Machine-learning estimates, not calculations

* 3C-silicon carbide (space group F-43m), As hopping between interstitial positions, q = 0: estimated r2SCAN meta-GGA migration barrier 1.75 eV
* ordered crystalline IGZO (space group P2/m), Pt hopping between interstitial positions, q = 0: ML-r2SCAN meta-GGA migration barrier 1.17 eV
* wurtzite aluminum nitride (space group P6<sub>3</sub>mc), Sb hopping between interstitial positions, q = 0: surrogate r2SCAN meta-GGA migration barrier 1.2 eV
* diamond-cubic carbon (space group Fd-3m), As hopping between interstitial positions, q = 0: estimated r2SCAN meta-GGA migration barrier 4.42 eV
* wurtzite zinc oxide (space group P6<sub>3</sub>mc), Te hopping between interstitial positions, q = 0: surrogate r2SCAN meta-GGA migration barrier 0.8 eV
* rutile titanium dioxide (space group P4<sub>2</sub>/mnm), Fe hopping between interstitial positions, q = +2: ML-r2SCAN meta-GGA migration barrier 0.95 eV
* BeO (space group P63mc), As migration by the vacancy mechanism, wurtzite, on O's site, paired with a vacancy of O, charge +3: ML-estimated r2SCAN meta-GGA migration barrier 3.48 eV
* α-quartz silica (space group P3<sub>2</sub>21), Sb hopping between interstitial positions, q = +5: surrogate HSE06 hybrid DFT migration barrier 1.48 eV
* zincblende cadmium telluride (space group F-43m), N hopping between interstitial positions, q = -1: surrogate r2SCAN meta-GGA migration barrier 0.92 eV
* β-silicon nitride (space group P6<sub>3</sub>/m), vacancy-assisted diffusion of substitutional S on N sites, q = 0: ML-r2SCAN meta-GGA migration barrier 5.18 eV
* ZnTe (space group F-43m), Ge migration by the vacancy mechanism, zinc-blende, on Zn's site, paired with a vacancy of Zn, charge -2: estimated r2SCAN meta-GGA migration barrier 1.51 eV
* hexagonal boron nitride (space group P6<sub>3</sub>/mmc), Co hopping between interstitial positions, q = +2: ML-predicted r2SCAN meta-GGA migration barrier 0.42 eV